Crystal, Space group, Case, Functional, Remark, Result
Cu1 Sn1 Te3, #9, -, ML-r2SCAN+rVV10, -, ΔHf -0.1 eV/atom
SrTiO3/YInO3 on CaHfO3(001), -, -, an ML model of a dielectric-dependent hybrid + SOC, this method failed a lab check, CBO (second layer − the first layer) 1.3 eV
GdYS2F2, P4mm, -, ML-r2SCAN and r2SCAN+rVV10, -, static dielectric constant 16
I4 O12 Pd1 Sr1, #1, -, ML-DFT-r2SCAN, -, static dielectric constant 10
Pd1 Pt9 Ta2, #123, -, ML-DFT-r2SCAN, -, unscreened plasma frequency 3.1 eV
LiInTe2, I-42d, at 300 K, ML-r2SCAN+rVV10, -, isotopically pure lattice thermal conductivity 4 W/m-K
In2 Sc3 Se1, #70, -, ML-r2SCAN+rVV10, -, shear modulus of elasticity 38 GPa
Au8 Ge5 P11, #1, -, ML-DFT-r2SCAN, -, estimated band gap 0.0 eV
In1 Nb1 Ni8 Zr3, #8, "Ni–In exchange defect, charge: 0", ML-DFT-r2SCAN, -, E_f (close antisite pair) 1.0 eV
a-B₀.₆₉Si₀.₃₁O₁.₁₆N₀.₃₃, -, -, ML-r2SCAN+rVV10, a learned potential made the glass, material density 2.1 g cm⁻³
RbCdCl3, Pnma, Se on Cl's site, ML-DFT-HSE06, further charges may be stable, charge-state transition level (0/-1) referenced to the VBM 2.2 eV
Pd2Si on diamond(110), -, -, ML-r2SCAN with HSE06 band edges, this method failed a lab check, n-type Schottky barrier height 4.2 eV
Br6 Mn1 Te1, #5, -, ML-r2SCAN+U+rVV10, -, effective mass of holes 2.7 mₑ
O9 Ta3 Tl1, #11, -, ML-DFT-r2SCAN, -, orientation-averaged linear expansion coefficient α(300 K) 6 ppm/°C
TiB₂ contact to Si (100), -, -, ML-DFT-r2SCAN, -, interfacial energy per unit area (γ_int) 2.3 J/m2
TiTe₂ contact to ZrS₃ monolayer, -, -, ML-r2SCAN+rVV10, -, unrelaxed work of separation W_sep 0.3 J/m2
Ca1 Mg1 Si1, #62, "substitutional Al impurity at the Mg site (Al_Mg), in the growth that favours it most", ML-r2SCAN with HSE06 band edges, further charges may be stable, formation energy for EF in the middle of the band gap 0.2 eV
a-Ge₀.₉Nd₀.₁O₁.₉₅/MoS₂ monolayer, -, -, ML-r2SCAN with hybrid band edges, a learned potential made the glass; this method failed a lab check; 4f levels left out, conduction-band offset ΔEc (insulator relative to the semiconductor) 0.8 eV
"In₀.₁₈₇₅Ga₀.₈₁₂₅As₀.₅₆₂₅P₀.₄₃₇₅/InAlAs (In fraction 0.3125) interface, strained to GaAs (001)", -, -, ML-HSE06 + SOC, this method failed a lab check, VBO (first layer − the second layer) 0.1 eV
Ca1 Ge1 Sr1, #62, substitutional Sb impurity at the Ge site (Sb_Ge), ML-DFT-HSE06, further charges may be stable, charge-state transition level (+1/0) referenced to the VBM 0.9 eV
a-SiO₂-HfO₂ (molar ratio 91:9), -, -, ML-r2SCAN with HSE06's shift, a learned potential made the glass; this method failed a lab check, estimated Tauc gap 6.8 eV
a-Sc₀.₇Zr₀.₃O₁.₆₅/4H-SiC, -, -, ML-r2SCAN with hybrid band edges, a learned potential made the glass; this method failed a lab check, conduction-band offset ΔEc (insulator relative to the semiconductor) 0.5 eV
F6 Ga1 Ta1, #148, -, ML-DFT-r2SCAN, -, static dielectric constant 14
amorphous Sn59Ga32Ge9 oxide, -, -, ML-r2SCAN+rVV10, a learned potential made the glass, material density 6.1 g cm⁻³